Machine-learned estimates follow: all values approximate what the named method would give, and none is a calculation or measurement. Some random noise has been added.

With the estimated r2SCAN functional, the interfacial dopant segregation energy for Zn occupying one Si site at the interface of Si(001) with an overlayer of YRh (remark: an idealized interface) works out to about -2.0 eV.
The relaxed adhesion energy (work per area to split the interface, minimized over which surface keeps the impurity) obtained with estimated r2SCAN+rVV10 for the CuAu(101)/SnO2(101) (rutile structure) boundary decorated with N at a dose of 3.7e14 cm^-2 (remark: this method failed a lab check: a work of adhesion's change between two substrates) is 1.3 J/m².
The estimated r2SCAN functional places the interface segregation energy (referenced to the dopant inside the semiconductor, negative if the best interface site attracts it) for B at an interstitial site at the junction of Lu5Si3 and Si(001) (remark: an idealized interface) at about -3.4 eV.
The estimated HSE06 functional places the binding energy (neutral pair relative to its separate neutral parts, positive if bound) for a substitutional Cd atom with O at a site normally held by Si as its nearest neighbour in silicon at 2.4 eV.
Estimated HSE06 | a complex of a substitutional Zr atom and Ca on a host lattice site at nearest-neighbour separation in germanium (remark: all defects neutral) | binding energy | about 2.23 eV
Method: estimated HSE06; property: binding energy (neutral pair relative to its separate neutral parts, positive if bound); structure: a pair of adjacent defects in zircon, ZrSiO4 comprising a single Al interstitial and substitutional Y on the Si site; value: 7.7 eV.
Estimated relaxed work of adhesion for the CoAl(110)/baddeleyite-type ZrO2(-111) interface with B impurities at 6.0e14 cm⁻² (remark: this method failed a lab check: a work of adhesion's change between two substrates) (estimated r2SCAN+rVV10): 1.7 J/m².
Going by estimated r2SCAN, the work of adhesion (energy per area to part the interface into relaxed surfaces, leaving the impurity where the energy is lower) for an interface holding 1.0e15 F atoms per square centimetre between Sn(100) and W2C(111) (ζ-Fe2N structure) (remark: not checked against measurements) should be about 0.2 J/m2.
With the estimated HSE06 functional, the binding energy (separated minus paired, all defects neutral) for C occupying one Sc site immediately neighbouring Pt at a site normally held by Sc in Sc2O3 works out to about 0.4 eV.
Using estimated HSE06, we find that the defect-defect binding energy for a complex of substitutional Mn on the La site and an interstitial Fe atom at nearest-neighbour separation in rhombohedral LaAlO3 (remark: all defects neutral) is 3.24 eV.
With the estimated r2SCAN+rVV10 functional, the interfacial work of separation (both surfaces relaxed, impurity retained by the one that binds it more strongly) for Na(110) in contact with ZrO2(101) (tetragonal zirconia structure) across an interface containing 5.3e14 atoms/cm² of B (remark: this method failed a lab check: a work of adhesion's change between two substrates) works out to about 0.9 J/m².
Modelling the Au(111)/NbN(001) (rock salt structure) stack with 0.50 ML of Mn between the layers (remark: this method has passed no lab check, and failed one on pairs that react) with estimated r2SCAN+rVV10, one finds that the relaxed work of adhesion is 3.3 J/m2.
Note that the estimated HSE06 neutral-pair binding energy for Mg on the Ge sublattice and the Na_i defect on neighbouring sites in SiGe, ordered as zinc blende (the real alloy is random) is 1.7 eV.
Modelling the Nb(110)/MgF2(101) (rutile structure) interface after the addition of 2.6 B atoms per square nanometre (remark: this method failed a lab check: a work of adhesion's change between two substrates) with estimated r2SCAN+rVV10, one finds that the work of separation (relaxed, with the impurity staying on whichever surface gives the lower energy) is 1.02 J/m².
We report the estimated r2SCAN+rVV10 film-substrate work of separation (including relaxation, with the impurity remaining on the surface where it is more stable) for Mo(110) on HfO2(101) (tetragonal zirconia structure) with Al at 0.44 monolayer coverage trapped beneath the film (remark: this method failed a lab check: a work of adhesion's change between two substrates) as 1.4 J/m2.
We report the estimated r2SCAN+rVV10 relaxed work of adhesion for the CuPd(110)/β-YF3-type YF3(001) boundary decorated with B at an areal density of 5.7 nm^-2 (remark: this method failed a lab check: a work of adhesion's change between two substrates) as 0.7 J/m2.
System: the nearest-neighbour pair of the Co_i defect and the Cr interstitial in germanium (remark: all defects neutral); functional: estimated HSE06; pair binding energy: 1.3 eV.
In estimated r2SCAN, the relaxed separation work associated with the Au(111)/SiC(110) (zinc blende structure) junction incorporating 5.3e14 atoms/cm² of Cl (remark: not checked against measurements) is 0.0 J/m2.
